A fitted model's guesses for known or invented materials (not calculations):

Crystal & Symmetry & Case & Functional & Remark & Result \\
\hline
MoTe₂ (molybdenum ditelluride) & R3m & interstitial C atom, in the growth limit that most favours this defect & ML-r²SCAN+rVV10 with HSE06 band edges & further charges may be stable & E_form (E_F at midgap) 3.3 eV \\
titanite-type CaAlTaO₅ & - & La substitutional on Ca, in the growth limit that most favours this defect & ML-r²SCAN with HSE06 band edges & further charges may be stable & E_form (E_F at midgap) -1.4 eV \\
SrMg₂Te₃ & P4₂/mnm & N substitutional on Te, in the growth limit that most favours this defect & ML-r²SCAN with HSE06 band edges & further charges may be stable & E_form (E_F at midgap) 2.0 eV \\
AgCoS₂ & R-3m & Co-on-Ag antisite defect, in the growth limit that most favours this defect & ML-r²SCAN with HSE06 band edges & further charges may be stable & E_form (E_F at midgap) 1.3 eV \\
Cd₄Te₃Se & R3m & Li substitutional on Cd, in the growth limit that most favours this defect & ML-r²SCAN+rVV10 with HSE06 band edges & further charges may be stable & E_form (E_F at midgap) 0.3 eV \\
MgZnTe₂ & Pmc2₁ & interstitial Te, in the growth limit that most favours this defect & ML-r²SCAN+rVV10 with HSE06 band edges & further charges may be stable & E_form (E_F at midgap) 1.6 eV \\
Ca₂Ge₇O₁₆ & P-4b2 & In substitutional on Ge, in the growth limit that most favours this defect & ML-r²SCAN with HSE06 band edges & further charges may be stable & E_form (E_F at midgap) 1.5 eV \\
HgZn₃Te₄ & I-42m & interstitial H atom & an ML model of the study of a defect (r²SCAN, against HSE06's band edges) & further charges may be stable & energy of formation of the defect with the Fermi energy at the gap centre, in the growth limit that favours it 2.0 eV \\